Surrogate-model predictions

[estimated r²SCAN+rVV10] zinc(0001) [P6_3/mmc]/scandium diboride (11-20) [P6/mmm] stack: W_sep = 2.74 J m-2
[estimated r²SCAN+rVV10] bismuth(01-12) [R-3m]/niobium(110) [Im-3m] stack: W_sep = 2.55 J m-2
[estimated r²SCAN+rVV10] Nb3Pt(111) [Pm-3n]/lanthanum(0001) [P6_3/mmc] stack: W_sep = 3.23 J m-2
[estimated r²SCAN+rVV10] lead titanate (100) [Pm-3m]/lanthanum fluorosulfide (001) [P4/nmm] stack: W_sep = 1.15 J m-2
[estimated r²SCAN+rVV10] P6/mmm VB2(10-11) on C2/m As2Te3(100) (remark: this method failed a lab check: work of separation): W_sep = 0.63 J m-2
[estimated r²SCAN+rVV10] magnesium hydride (100) [P4_2/mnm]/boron nitride (110) [F-43m] stack: W_sep = 1.93 J m-2
[estimated r²SCAN+rVV10] YMg(100) [Pm-3m]/SrNbO3(010) [Pnma] stack: W_sep = 2.04 J m-2
[estimated r²SCAN+rVV10] lead sulfide (110) [Fm-3m]/copper indium diselenide (103) [I-42d] stack: W_sep = 0.54 J m-2